Estimates, from a fitted model

Columns: ML-estimated Debye θ [kelvin]; ML-estimated room-temperature thermal conductivity [W/mK]; ML-estimated volume per atom [Å³]; ML-estimated melting point [kelvin]; ML-estimated formation energy [eV/atom]
Nb2S | 368 7.4 17.16 2034 -0.75
As₁₂ErRu₄ | 353 3.04 17.89 1514 -0.47
Nb0.5Hf0.5 | 164 18.3 20.0 2139 -0.07
DyOs$_{2}$As$_{2}$ | 258 9.9 17.21 1989 -0.52
EuF$_{4}$ | 278 2.73 13.50 893 -3.5
LuSiPd | 279 14.4 17.54 1904 -1.0
TmTiCo$_{11}$ | 378 18.6 12.60 1527 -0.15
Sn3Rh | 257 11.0 21.5 1136 -0.36
Sr$_{1.9}$Eu$_{0.1}$ZnSb$_{2}$ | 214 0.96 31.4 1384 -0.9
Ba$_{2}$Li$_{2}$MnGe$_{2}$ | 214 1.42 25.9 1121 -0.48
Na$_{9}$Y$_{2}$V$_{2}$O$_{9}$ | 459 2.65 13.80 1492 -2.3
Gd$_{0.06}$Y$_{0.94}$PtMg | 220 14.3 21.2 1571 -0.9
Yb2GaIr | 175 12.9 20.9 1343 -0.72
Mo$_{4}$AuP$_{3}$ | 380 13.7 14.81 1720 -0.41
Lu2RhC2 | 315 14.7 14.90 2072 -0.65
BiGe | 165 13.2 26.9 579 0.00
Mg3As1.99Te0.01 | 324 3.48 23.2 1650 -0.76
Co$_{2}$Ir$_{2}$O$_{7}$ | 436 18.8 10.37 1531 -1.0
Zr6NO (R-3) | 316 6.4 17.98 2077 -1.3
Cu$_{2}$B$_{2}$PbO$_{6}$ | 321 3.13 11.89 1297 -1.7
Nb4BIr | 408 14.5 15.17 2359 -0.48
Ru2AlB | 512 62 11.63 2104 -0.52
K$_{5}$TaS$_{5}$ (C2/m) | 192 1.04 30.2 1119 -1.4
Cd$_{0.91}$Mg$_{0.09}$ | 183 52 21.4 592 -0.03